# Neural-network predictions for known or invented materials

crystal	space group	case	theory	remark	result
Y8AsPSe2S4	R3m	-	ML-r2SCAN meta-GGA	-	predicted band gap 0.00 eV
TcMn2C	Pnma	-	ML-DFT (PBEsol)	-	formation energy -0.05 eV/atom
(0 1 0) HfGeTe4 surface	Cmc21	-	ML-r2SCAN meta-GGA	-	surface energy 0.09 J/m2
SrZrxGe1−xO3 (x = 0.25)/BaxSr1−xTiO3 (x = 0.5) heterojunction on LaAl0.75Sc0.25O3(001)	-	-	an ML model of a dielectric-dependent hybrid+SOC	this method failed a lab check	hole barrier from the first layer into the second -0.45 eV
Ga7Si7AgTe2Pd15	Imm2	-	ML-r2SCAN meta-GGA	-	predicted band gap 0.00 eV
Au3Cu/ZnS(001) interface	-	-	ML-r2SCAN meta-GGA	-	interface energy 0.91 J/m²
amorphous Si0.69Ta0.31Ox	-	-	ML-r2SCAN meta-GGA	a learned potential made the glass	predicted gap with tail states 4.17 eV
Cu3H21S4O28	C2/m	-	ML-r2SCAN meta-GGA	-	formation energy -1.16 eV/atom
CaSc2O4(100)/rhombohedral InSe(0001) interface	-	-	ML-r2SCAN+rVV10 with HSE06 band edges	-	valence offset (film less substrate) 0.00 eV
K2Na4Be2O5	P42/mnm	O vacancy	ML-DD-RSH-CAM	further charges may be stable	transition level above valence band (+1/0) 4.99 eV
Fe6MoO12	P-1	-	ML-HSE06 hybrid DFT	-	predicted band gap 2.87 eV
Fm-3m Cu(111) on Pnnm FeAs2(101), fit 2	-	-	ML-r2SCAN+rVV10	this method failed a lab check	work of separation 2.63 J/m²
K2MgBi	Cmcm	migration of the potassium vacancy, ion charge: 1, path: the easiest	ML-HSE06 on a learned potential's paths	-	migration barrier 0.22 eV
RbSr2GeO4F	I4/mcm	-	ML-r2SCAN meta-GGA	-	predicted band gap 4.89 eV
In0.0625Al0.9375As0.8125P0.1875/AlAs1−xPx (x = 0.4375) heterojunction on AlAs(001)	-	-	ML-HSE06+SOC	this method failed a lab check	hole barrier from the first layer into the second 0.11 eV
TaSi2 on β-Ga2O3(-201)	-	-	ML-r2SCAN meta-GGA	-	interface energy 0.18 J/m²